{"formula": "BiFeCl6", "sg": "P21/c", "xc": "ML-HSE06", "estimated E_gap [eV]": 3.1}
{"formula": "hexagonal Ba1 O8 Pt6 Rb1", "sg": "P-6m2", "xc": "ML-HSE06", "estimated E_gap [eV]": 0.0}
{"formula": "trigonal Ac1 Bi16 O48 Sc15", "sg": "P3", "xc": "ML-DD-r2SCANH with spin-orbit coupling", "estimated E_gap [eV]": 4.2}
{"formula": "tetragonal In2H29C21Br6N5", "sg": "I-4m2", "xc": "ML-HSE06", "estimated E_gap [eV]": 3.9}
{"formula": "triclinic C12H14Cl2N2OS", "sg": "P-1", "xc": "ML-HSE06", "estimated E_gap [eV]": 4.0}
{"formula": "Sr5CaAs2P2", "sg": "P21", "xc": "ML-HSE06", "estimated E_gap [eV]": 1.8}
{"formula": "orthorhombic Ba1 K2 O8 Ta4", "sg": "Cmce", "xc": "ML-HSE06", "estimated E_gap [eV]": 1.7}
{"formula": "monoclinic F2 H10 Hf12 N2 O4", "sg": "C2", "xc": "ML-HSE06", "estimated E_gap [eV]": 0.0}